Surrogate-model predictions

Task: estimate the ML-estimated HSE06 result for a nearest-neighbor pair of a lanthanum vacancy and substitutional germanium on the aluminum sublattice in rhombohedral LaAlO3 (remark: shallow levels aren't counted).
Answer: -1/-2 charge-state transition energy above the VBM 0.63 eV

Task: estimate the surrogate HSE06 result for a complex of an extra, interstitial Cr atom and a H interstitial in zinc-blende GaSb [F-43m].
Answer: binding energy with the Fermi level at the valence band's top 0.4 eV

Q: What does ML-predicted HSE06 give for Hf substituting for Ga next to Sb replacing a Ga atom in wurtzite GaN (remark: shallow levels aren't counted)?
A: The +3/+2 ionization level above the VBM is 2.83 eV.

Q: What does estimated HSE06 give for the 1NN complex of Pt on the C sublattice with Mg on the C sublattice in 4H-SiC [P63mc]?
A: The neutral-state association energy is 2.03 eV.

Q: What does estimated HSE06 give for tellurium on the oxygen site beside beryllium at a hafnium site in Hf0.5Zr0.5O2 in hafnia's polar orthorhombic form, with Hf and Zr in alternate (001) planes?
A: The binding energy associated with Be_Hf(-2) + Te_O(0) → Be_Hf–Te_O(-2) is 1.66 eV.

Q: What does ML-HSE06 give for F on O's site next to Te on O's site in HfO2 [Pca21]?
A: The complex binding energy for total charge -3 is 1.08 eV.

Q: What does ML-r2SCAN give for Cu in interstitial configuration [+1] in orthorhombic YF3?
A: The rate-limiting migration barrier is 1.08 eV.

Q: What does ML-estimated r2SCAN give for vacancy-assisted K on Zn sites (with V_Zn), q = -3 in ZnO (wurtzite)?
A: The migration barrier is 1.51 eV.

Task: estimate the estimated HSE06 result for P at a N site paired with substitutional P on the N sublattice in wurtzite AlN.
Answer: pair binding energy (P_N(0) + P_N(0) → P_N–P_N(0)) -0.02 eV

Q: What does estimated HSE06 give for substitutional germanium on the molybdenum sublattice paired with hafnium replacing a molybdenum atom in 2H-MoS2 [P63/mmc]?
A: The energy released by the reaction Ge_Mo(0) + Hf_Mo(0) → Ge_Mo–Hf_Mo(0) is 0.17 eV.

Q: What does ML-HSE06 give for interstitial C next to interstitial Fe in silicon (remark: shallow levels aren't counted)?
A: The transition level above valence band (0/-1) is 1.04 eV.

Task: estimate the ML-predicted HSE06 result for the first-neighbour pair formed by the Mg_C substitutional defect and Te substituting for C in diamond.
Answer: energy released by the reaction Mg_C(-1) + Te_C(+2) → Mg_C–Te_C(+1) 5.01 eV

Task: estimate the ML-predicted HSE06 result for mobile interstitial Zr carrying total charge +2 in BeO (wurtzite).
Answer: diffusion barrier 2.02 eV

Task: estimate the ML-estimated HSE06 result for the 1NN complex of the S-on-Ge substitution with an extra O atom between lattice sites in germanium.
Answer: complex binding energy with E_F at mid-gap 0.55 eV

Task: estimate the ML-estimated HSE06 result for Li on Zr's site next to Nb on Zr's site in monoclinic ZrO2.
Answer: E_B (neutral) 3.11 eV

Q: What does ML-HSE06 give for Mg substituting for Sc next to a Li interstitial in bixbyite Sc2O3?
A: The neutral complex dissociation energy is 5.38 eV.

Q: What does ML-estimated HSE06 give for substitutional B on the Sn sublattice paired with a missing O atom in rutile SnO2?
A: The binding energy for E_F pinned at the conduction band's bottom is 1.4 eV.

Task: estimate the surrogate HSE06 result for an interstitial Mn atom and C substituting for O on neighbouring sites in hexagonal La2O3 (remark: shallow levels aren't counted).
Answer: +3/+1 level relative to the VBM 2.74 eV

Task: estimate the ML-predicted r2SCAN result for H(i) in NiSi (orthorhombic).
Answer: activation energy for migration 0.43 eV

Task: estimate the surrogate r2SCAN result for interstitially diffusing Zr with charge +2 in LiTaO3 [R3c] (rhombohedral).
Answer: diffusion barrier 2.19 eV

Q: What does ML-predicted HSE06 give for the nearest-neighbour configuration of the C_i defect and the Ca vacancy in fluorite CaF2 (remark: shallow levels aren't counted)?
A: The thermodynamic -1/-2 level above the valence band is 6.22 eV.

Task: estimate the estimated r2SCAN result for the +2 state of C(i) in Si3N4 (β-phase).
Answer: migration energy 1 eV

Q: What does ML-predicted HSE06 give for the +3 state of In in interstitial configuration in ZrSiO4 [I41/amd] (zircon-type)?
A: The long-range migration barrier is 0.4 eV.

Q: What does ML-estimated r2SCAN give for mobile interstitial Ta with charge +4 in crystalline InGaZnO4, with Ga and Zn ordered in rows?
A: The migration barrier is 1.43 eV.